Approximate values: calculated results with some random noise added.

According to approximate r²SCAN (Ansatz, on VASP's structure), the electron barrier height shift for B substituting for Si in plane 5 (site 2, 4 Si neighbors) at the a-Ti₀.₅₀Si₀.₅₀/Si interface, sample 10 equals 1.18 eV.
If you need the Ea for diffusion for vacancy-assisted diffusion of substitutional Ni on Ta sites in bcc tantalum, approximate r2SCAN meta-GGA gives 3.4 eV.
In approximate HSE06 hybrid DFT, the ε(-/0) − Ev associated with B on Ge's site in α-quartz GeO2 (P3121) is about 2.05 eV.
The approximate HSE06 + SOC prediction for the segregation energy relative to the bulk of Se for Si in plane 2 (site 4, with 1 Co and 4 Si as neighbours) at a contact of amorphous Co0.50Si0.50 on Si, sample 2 is about -1.69 eV.
Based on approximate r²SCAN+rVV10 with HSE06 band edges, the valence-band offset (film minus the substrate) for a Pnma GeSe(100)/R3m ZrCl₂(0001) heterostructure is estimated at -0.60 eV.
Density functional theory with approximate HSE06 hybrid DFT puts the ε(5+/7+) − Ev for C on O's site next to Zr on In's site in bixbyite In2O3 (Ia-3) (remark: C_O–Zr_In(+7) may not be converged; the host may rearrange around C_O–Zr_In(+5); C_O–Zr_In(+5) may not be converged) at 0.78 eV.
Q: What is the approximate HSE06 hybrid DFT binding energy (isolated defects minus complex) for p-type limit, EF = Ev for Be on the B site paired with Be on the B site (Be_{B}–Be_{B}) in hexagonal boron nitride? A: about 0.8 eV.
Applied to crystalline Pt₃Ag deposited on Al₂O₃, interfacial oxygen 2 nm⁻² (remark: a learned potential made the glass), approximate r2SCAN meta-GGA gives the work of separation with slabs frozen at the interface geometry as about 1.70 J/m^2.
The short answer is that the approximate r2SCAN meta-GGA ε(2-/-) − Ev for C on the O site (C_{O}) in hexagonal lanthanum oxide (P3̄m1, #164) is 2.84 eV.
Question: For a R3̄m Sb₂Te₃(0001)/Cm AlGa₃N₄(010) [wurtzite (11-20)] heterostructure, what is the conduction-band offset (film minus the substrate) in approximate r²SCAN+rVV10 with HSE06 band edges? Answer: about -2.18 eV.
For Al for Si in plane 2 (site 3, with 4 Si as neighbours) at a contact of amorphous Ni0.50Si0.50 on Si, sample 4, the electron barrier height shift expected from approximate HSE06 (Ansatz, unrelaxed) is 0.5 eV.
Based on approximate HSE06 hybrid DFT, the binding energy (isolated defects minus complex) for neutral pair from neutral constituents for Ca on the Hf site paired with interstitial Li (Ca_{Hf}–Liᵢ) in monoclinic hafnium oxide (P2₁/c, #14) (remark: the host may rearrange around Ca_Hf(0)) is estimated at 4.5 eV.
Within approximate r2SCAN meta-GGA, the ε(0/+) − Ev for Mo on Ga's site in beta-Ga2O3 (C2/m) comes to about 2.14 eV.
For the Ga₀.₅₆₂₅Al₀.₄₃₇₅N/GaN heterojunction, (101̄0) orientation, at the in-plane lattice constant of GaN (remark: this method failed a lab check: barrier for holes), we find the approximate HSE06 + SOC valence-band offset (first layer minus the second layer) to be about -0.4 eV.
